Surrogate-model predictions

Task: estimate the surrogate HSE06 result for As replacing N adjacent to Si replacing Al in w-AlN (remark: shallow levels aren't counted).
Answer: trap level Et − Ev (-/+) 5.07 eV

Q: What does ML-predicted HSE06 give for Si replacing Ge adjacent to Te replacing O in rutile GeO₂ (remark: shallow levels aren't counted)?
A: The trap level Et − Ev (2+/4+) is 0.55 eV.

Q: What does ML-HSE06 give for Fe on W's site next to Y on W's site in 2H-WS2 in P63/mmc (remark: shallow levels aren't counted)?
A: The trap level Et − Ev (-/0) is 0.34 eV.

Task: estimate the ML-predicted HSE06 result for Ag on Si's site next to interstitial C in 4H-SiC in P63mc (remark: shallow levels aren't counted).
Answer: trap level Et − Ev (+/2+) 0.07 eV

Task: estimate the ML-estimated HSE06 result for N on S's site next to a vacancy of S in 2H-MoS2 in P63/mmc (remark: shallow levels aren't counted).
Answer: trap level Et − Ev (2-/-) 1.03 eV

Task: estimate the estimated HSE06 result for W on Hf's site next to interstitial O in HfO2 in Pca21 (remark: shallow levels aren't counted).
Answer: trap level Et − Ev (2-/-) 3.98 eV

Q: What does ML-estimated HSE06 give for Mn on Y's site next to Zn on Y's site in cubic Y2O3 in Ia-3 (remark: shallow levels aren't counted)?
A: The trap level Et − Ev (-/0) is 2.02 eV.

Q: What does estimated HSE06 give for interstitial H adjacent to interstitial N in monoclinic ZrO₂ in P2₁/c (remark: shallow levels aren't counted)?
A: The trap level Et − Ev (3+/4+) is 0.9 eV.

Q: What does ML-HSE06 give for Na on Hf's site next to interstitial H in HfZrO4 in Pc (an ordered alloy) (remark: shallow levels aren't counted)?
A: The trap level Et − Ev (4-/2-) is 4.48 eV.

Task: estimate the ML-predicted HSE06 result for Mn replacing Ga adjacent to interstitial Na in wurtzite GaN (remark: shallow levels aren't counted).
Answer: trap level Et − Ev (0/+) 1.14 eV

Task: estimate the ML-estimated HSE06 result for Mg replacing Ca adjacent to Si replacing F in α-CaF₂ (remark: shallow levels aren't counted).
Answer: trap level Et − Ev (0/+) 4.84 eV